Output of a DFT surrogate for real and hypothetical materials (not first-principles results)

We ran ML-DD-RSH-CAM on C replacing Sb (C_Sb) in SbAsO₃ (No. 14) (remark: further charges may be stable) and found that its transition level above valence band (+1/0) is 2.19 eV.
When monolayer ZrNCl on Ir(110) is calculated with ML-r²SCAN+rVV10 with HSE06 band edges (remark: this method failed a lab check), the electron barrier is 0.12 eV.
When amorphous Si48B39Ba13 oxynitride with 21% N is calculated with ML-r²SCAN with HSE06's shift (remark: a learned potential made the glass; this method failed a lab check), the estimated Tauc gap is 5.49 eV.
When Al(001) bonded to β-YF3-structured YF₃(010) is calculated with ML-r²SCAN+rVV10 with HSE06 band edges, the electron barrier is 3.25 eV.